Properties predicted by machine learning for real and hypothetical materials

Calculations on β-AlGaO3/β-Al0.25In0.25Ga1.5O3 on β-Al0.75Ga1.25O3(010) with an ML model of a dielectric-dependent hybrid+SOC (remark: this method failed a lab check) yield a ΔEv (β-AlGaO3 relative to β-Al0.25In0.25Ga1.5O3) of -0.06 eV.
With an ML model of a dielectric-dependent hybrid+SOC, we obtain for LaGaO3/NaSbO3 on a (001) PbZr0.5Ge0.5O3 substrate (remark: this method failed a lab check) a ΔEv (LaGaO3 relative to NaSbO3) of 0.55 eV.
With an ML model of a dielectric-dependent hybrid+SOC, we obtain for NaTa0.25Sb0.75O3/CaSnO3 on LSAT(001) (remark: this method failed a lab check) a ΔEv (NaTa0.25Sb0.75O3 relative to CaSnO3) of -0.06 eV.
Calculations on β-AlGaO3/β-In0.25Ga1.75O3 on β-Al1.5Ga0.5O3(001) with an ML model of a dielectric-dependent hybrid+SOC (remark: this method failed a lab check) yield a ΔEv (β-AlGaO3 relative to β-In0.25Ga1.75O3) of -0.21 eV.
Calculations on PbZrO3/SrTi0.5Hf0.5O3 on a (001) BaGeO3 substrate with an ML model of a dielectric-dependent hybrid+SOC (remark: this method failed a lab check) yield a ΔEv (PbZrO3 relative to SrHf0.5Ti0.5O3) of 1.16 eV.
With an ML model of a dielectric-dependent hybrid+SOC, we obtain for β-AlIn0.5Ga0.5O3/β-Al0.5Ga1.5O3 on β-Al0.5Ga1.5O3(010) (remark: this method failed a lab check) a ΔEv (β-AlIn0.5Ga0.5O3 relative to β-Al0.5Ga1.5O3) of -0.08 eV.
Calculations on β-Ga1.25Al0.75O3/β-Al0.5In0.25Ga1.25O3 on a (001) β-Al0.75In0.5Ga0.75O3 substrate with an ML model of a dielectric-dependent hybrid+SOC (remark: this method failed a lab check) yield a ΔEv (β-Al0.75Ga1.25O3 relative to β-Al0.5In0.25Ga1.25O3) of -0.08 eV.
Calculations on KNbO3/CaSn0.25Zr0.75O3 on a (001) Sr0.5Pb0.5Zr0.5Hf0.5O3 substrate with an ML model of a dielectric-dependent hybrid+SOC (remark: this method failed a lab check) yield a ΔEv (KNbO3 relative to CaZr0.75Sn0.25O3) of 0.80 eV.
With an ML model of a dielectric-dependent hybrid+SOC, we obtain for Ba0.5Pb0.5Hf0.25Ti0.75O3/KSbO3 on a (001) BiSc0.75In0.25O3 substrate (remark: this method failed a lab check) a ΔEv (Ba0.5Pb0.5Hf0.25Ti0.75O3 relative to KSbO3) of 0.92 eV.
With an ML model of a dielectric-dependent hybrid+SOC, we obtain for Ca0.5Ba0.5HfO3/CaSnO3 on a (001) NaSbO3 substrate (remark: this method failed a lab check) a ΔEv (Ba0.5Ca0.5HfO3 relative to CaSnO3) of 0.48 eV.
With an ML model of a dielectric-dependent hybrid+SOC, we obtain for PbTi0.75Hf0.25O3/LaSc0.75Al0.25O3 on a (001) Ba0.5Pb0.5TiO3 substrate (remark: this method failed a lab check) a ΔEv (PbHf0.25Ti0.75O3 relative to LaAl0.25Sc0.75O3) of 0.97 eV.
Calculations on β-Al1.25In0.25Ga0.5O3/β-Al0.75Ga1.25O3 on β-AlIn0.25Ga0.75O3(010) with an ML model of a dielectric-dependent hybrid+SOC (remark: this method failed a lab check) yield a ΔEv (β-Al1.25In0.25Ga0.5O3 relative to β-Al0.75Ga1.25O3) of -0.17 eV.
Calculations on Ba0.5Sr0.5Zr0.5Hf0.5O3/AgNbO3 on a (001) KTaO3 substrate with an ML model of a dielectric-dependent hybrid+SOC (remark: this method failed a lab check) yield a ΔEv (Ba0.5Sr0.5Zr0.5Hf0.5O3 relative to AgNbO3) of -1.17 eV.
Calculations on PbTiO3/KNb0.25Ta0.75O3 on a (001) AgTaO3 substrate with an ML model of a dielectric-dependent hybrid+SOC (remark: this method failed a lab check) yield a ΔEv (PbTiO3 relative to KTa0.75Nb0.25O3) of 1.23 eV.
Calculations on YScO3/BiAlO3 on a (001) LaAlO3 substrate with an ML model of a dielectric-dependent hybrid+SOC (remark: this method failed a lab check) yield a ΔEv (YScO3 relative to BiAlO3) of -0.80 eV.
With an ML model of a dielectric-dependent hybrid+SOC, we obtain for β-Ga0.5Al1.5O3/β-AlGa0.75In0.25O3 on a (001) β-Al0.5In0.5GaO3 substrate (remark: this method failed a lab check) a ΔEv (β-Al1.5Ga0.5O3 relative to β-AlIn0.25Ga0.75O3) of -0.12 eV.
Calculations on BaZr0.5Ti0.5O3/Sr0.5Ca0.5Zr0.5Ti0.5O3 on Ba0.5Sr0.5Sn0.5Ge0.5O3(001) with an ML model of a dielectric-dependent hybrid+SOC (remark: this method failed a lab check) yield a ΔEv (BaZr0.5Ti0.5O3 relative to Sr0.5Ca0.5Zr0.5Ti0.5O3) of 0.18 eV.
Calculations on SrTi0.25Sn0.75O3/Na0.5K0.5SbO3 on a (001) SrSn0.75Ti0.25O3 substrate with an ML model of a dielectric-dependent hybrid+SOC (remark: this method failed a lab check) yield a ΔEv (SrSn0.75Ti0.25O3 relative to K0.5Na0.5SbO3) of 0.05 eV.
With an ML model of a dielectric-dependent hybrid+SOC, we obtain for β-Al0.75Ga1.25O3/β-Al0.75In0.25GaO3 on β-Al1.25In0.25Ga0.5O3(010) (remark: this method failed a lab check) a ΔEv (β-Al0.75Ga1.25O3 relative to β-Al0.75In0.25GaO3) of -0.01 eV.
Calculations on NaTaO3/Ba0.5Sr0.5TiO3 on AgTaO3(001) with an ML model of a dielectric-dependent hybrid+SOC (remark: this method failed a lab check) yield a ΔEv (NaTaO3 relative to Ba0.5Sr0.5TiO3) of -0.58 eV.
With an ML model of a dielectric-dependent hybrid+SOC, we obtain for β-Ga1.75In0.25O3/β-AlGa0.5In0.5O3 on a (001) β-Al0.75Ga1.25O3 substrate (remark: this method failed a lab check) a ΔEv (β-In0.25Ga1.75O3 relative to β-AlIn0.5Ga0.5O3) of -0.05 eV.
With an ML model of a dielectric-dependent hybrid+SOC, we obtain for β-In0.5Al0.5GaO3/β-Al0.5In0.25Ga1.25O3 on a (001) β-Al0.5Ga1.5O3 substrate (remark: this method failed a lab check) a ΔEv (β-Al0.5In0.5GaO3 relative to β-Al0.5In0.25Ga1.25O3) of 0.18 eV.
With an ML model of a dielectric-dependent hybrid+SOC, we obtain for BaTiO3/Na0.5K0.5NbO3 on a (001) AgTaO3 substrate (remark: this method failed a lab check) a ΔEv (BaTiO3 relative to K0.5Na0.5NbO3) of 0.30 eV.
With an ML model of a dielectric-dependent hybrid+SOC, we obtain for PbTiO3/LaScO3 on a (001) LaInO3 substrate (remark: this method failed a lab check) a ΔEv (PbTiO3 relative to LaScO3) of 1.03 eV.